Estimated by a model fitted to DFT

According to surrogate r²SCAN, diffusion of interstitial Ru in ZnO (zinc oxide) (No. 186) (wurtzite, charge state 0) has a migration barrier of 1.23 eV.
At the ML-r²SCAN level, diffusion of Al-site K via Al vacancies in Al2O3 (alumina) (No. 167) (corundum, charge state -5) shows a migration barrier of 2.62 eV.
According to ML-predicted r²SCAN, W migration by the interstitial mechanism in YF3 (Pnma) (orthorhombic, charge +1) has a migration barrier of 1.5 eV.
At the ML-predicted HSE level, diffusion of Si-site C via Si vacancies in Si (silicon) (No. 227) (diamond-cubic, charge state -2) shows a migration barrier of 2.62 eV.
According to ML-predicted HSE, the B–Cr complex (B_Be–Cr_i) in wurtzite beryllium oxide has an Eb for EF at midgap (positive means attraction) of 0.11 eV.
At the estimated HSE level, interstitial Be next to interstitial Cu in α-quartz SiO2 (P3221) shows an Eb for neutral defects (positive means attraction) of 1.27 eV.
According to ML-predicted HSE, F on As's site next to a vacancy of As in zinc-blende GaAs (F-43m) (remark: shallow levels aren't counted) has a transition level ε(3+/+) measured down from the CBM of 1.15 eV.
At the ML-HSE level, the Fe–Sc complex (Fe_Cd–Sc_Cd) in zinc-blende cadmium telluride (No. 216) shows an Eb for EF at the CBM (positive means attraction) of 0.1 eV.
According to ML-estimated HSE, the In–H complex (In_Zr–H_i) in monoclinic zirconia (remark: shallow levels aren't counted) has a transition level ε(+/0) measured from the VBM of 0.38 eV.
According to surrogate HSE, N on O's site next to Nb on Ga's site in beta-Ga2O3 (C2/m) has an Eb for EF at midgap (positive means attraction) of 1.05 eV.
According to ML-estimated HSE, C on F's site next to Re on Ca's site in CaF2 (Fm-3m) (remark: shallow levels aren't counted) has a transition level ε(-/2-) measured down from the CBM of 1.59 eV.
At the ML-estimated r²SCAN level, diffusion of Co-site Ca via Co vacancies in Co (cobalt) (No. 194) (hcp) shows a migration barrier of 1.3 eV.